# Output of a DFT surrogate for materials that may not exist (not calculations)

Compound & Symmetry & Case & Functional & Remark & Result \\
\hline
ScO2 & P2 & - & ML-DD-r²SCANH with spin-orbit coupling & - & estimated energy gap 6.30 eV \\
Pt3Y4Te2 (platinum yttrium telluride) & C2/m & - & ML-r²SCAN+D4 & - & formation enthalpy -1.35 eV/atom \\
KTaO3/KxNa1−xTaO3 (x = 0.5) grown on SrHfO3(001) & - & - & an ML model of a dielectric-dependent hybrid+SOC & this method failed a lab check & valence band lineup (first layer measured from the second layer) 0.01 eV \\
La6CTe5 & C2/m & neutral Te vacancy, Te-rich conditions & ML-r²SCAN & - & ΔEf 4.26 eV \\
TiZn2/Si(001), with segregated Au & - & - & ML-r²SCAN & - & specific interfacial energy 0.55 J/m² \\
R-3c TeO3(11-20)/Pm-3m Fe4N(111) stack & - & - & ML-r²SCAN+rVV10 & this method failed a lab check & interfacial work of separation 4.32 J/m² \\
amorphous Hf50Zr30Pb13Si7 oxynitride with 20% N & - & - & ML-r²SCAN & a learned potential made the glass & static dielectric constant ε0 22.2 \\
AgAu4I4Cl & I212121 & - & ML-r²SCAN & - & estimated energy gap 2.09 eV \\
Ti3SnSb4Rh2 & Pnnm & Rh vacancy hopping, path: the easiest & ML-r²SCAN on a learned potential's paths & - & migration barrier Em 1.98 eV \\
F-43m BP(110) covered by Pm-3m SrHg(100) & - & - & ML-r²SCAN+rVV10 with HSE06 band edges & this method failed a lab check & n-type barrier height 1.21 eV \\
DyBi2S4I & P4/mmm & Sn replacing Bi & ML-HSE06 & further charges may be stable; 4f levels left out & transition level ε(1+/0) measured from the VBM 0.67 eV \\
TiAl/Ge(110) & - & - & ML-r²SCAN & - & specific interfacial energy 0.36 J/m² \\